{"compound": "Ba0.5Ca0.5SnO3/YLuO3 on Ca0.5Pb0.5Hf0.25Sn0.75O3(001)", "method": "an ML model of a dielectric-dependent hybrid with spin–orbit coupling", "remark": "this method failed a lab check", "ΔEc (YLuO3 relative to Ba0.5Ca0.5SnO3) [eV]": 3.51}
{"compound": "CNBr", "space_group": "P4/nmm", "method": "ML-r2SCAN+rVV10", "incompressibility [GPa]": 11.3}
{"compound": "orthorhombic Sb2Se3 (101)/hexagonal MoSe2 (0001) interface", "method": "ML-r2SCAN+rVV10", "remark": "this method failed a lab check", "work of separation W_sep [J/m2]": 0.23}
{"compound": "triclinic V3Ti5Ta2Y10S30", "space_group": "P-1, #2", "system": "(001) surface plane", "method": "ML-RPBE", "ΔE_OH* (RPBE) [eV]": -1.22}
{"compound": "a-Si0.6Mg0.4OxNy (N/(N+O) = 0.42)", "method": "ML-r2SCAN+rVV10", "remark": "a learned potential made the glass", "mass density ρm [g/cm3]": 2.86}
{"compound": "cubic Ti24CoSiBi4Ir4", "space_group": "Fm-3, #202", "method": "ML-DFT-r2SCAN", "incompressibility [GPa]": 138}
{"compound": "hexagonal ZnBO2F", "space_group": "P6_3/m, #176", "method": "ML-DFT-r2SCAN", "ΔHf [eV per atom]": -2.41}
{"compound": "hexagonal AlFe2N", "space_group": "P6_3/mmc, #194", "system": "(0001) surface plane", "method": "ML-RPBE", "ΔE_OOH* (RPBE) [eV]": 2.72}
{"compound": "Hf6Nb2O", "space_group": "Pnnm", "system": "(001) surface", "method": "ML-DFT-r2SCAN", "surface energy σ [J/m2]": 2.08}
{"compound": "a-SiO2/a-HfO2 interface with Tb–Sn oxide interlayer (cation ratio 75:25)", "method": "ML-DFT-r2SCAN", "remark": "a learned potential made the glass; this method failed a lab check; the HfO2 is largely crystalline", "threshold-voltage change (ΔVTH) [V]": -0.333}
{"compound": "monoclinic MoS5P", "space_group": "C2/c, #15", "method": "ML-r2SCAN+U", "average electron effective mass [mₑ]": 1.89}
{"compound": "monoclinic AuCaSr2N", "space_group": "C2, #5", "method": "ML-r2SCAN+rVV10", "incompressibility [GPa]": 41.6}
{"compound": "orthorhombic CoV2AmO8", "space_group": "Pnma, #62", "method": "ML-r2SCAN+U", "average electron effective mass [mₑ]": 17.7}
{"compound": "a-O5Si52Zr43 (2.314 g/cm3)", "method": "ML-r2SCAN+rVV10", "remark": "a learned potential made the glass", "Young's modulus (Y) [GPa]": 132}
{"compound": "orthorhombic MgCaSi", "space_group": "Pnma, #62", "system": "Li-on-Mg substitution, under the most favorable growth conditions for the defect", "method": "ML-r2SCAN with HSE06 band edges", "remark": "further charges may be stable", "defect formation enthalpy with the Fermi energy at midgap [eV]": -0.09}
{"compound": "cubic GaLiGe", "space_group": "F-43m, #216", "system": "Ge vacancy defect", "method": "ML-DFT-HSE06", "remark": "further charges may be stable", "(+/0) level relative to the valence band maximum [eV]": 0.06}